# Predictions of a model fitted to DFT for real and hypothetical materials

When Ba3SrRa2S6 (space group P-6m2) is calculated with ML-r2SCAN+rVV10, the estimated direct gap Eg^dir is 2.64 eV.

When the titanium selenide Ti2Se9 (space group P-1) is calculated with ML-r2SCAN+rVV10, the estimated direct gap Eg^dir is 0.91 eV.

When the silver manganese titanium oxide Ag2MnTiO4 (space group C2/m) is calculated with ML-DFT (r2SCAN), the estimated direct gap Eg^dir is 0.93 eV.

When the lithium strontium thorium sulfide Li2Sr3ThS6 (space group C2/m) is calculated with ML-r2SCAN+rVV10, the estimated direct gap Eg^dir is 2.86 eV.

We ran ML-r2SCAN+rVV10 on C16H18ClF3O (space group P-1) and found that its estimated direct gap Eg^dir is 3.61 eV.

When NbZrO5 (space group Cm) is calculated with ML-r2SCAN+U, the estimated direct gap Eg^dir is 2.48 eV.

We ran ML-hybrid DFT (HSE06) on C32H36CoIr4 (space group P-1) and found that its estimated direct gap Eg^dir is 1.99 eV.

When KPO3 (space group P-1) is calculated with ML-DFT (r2SCAN), the estimated direct gap Eg^dir is 5.92 eV.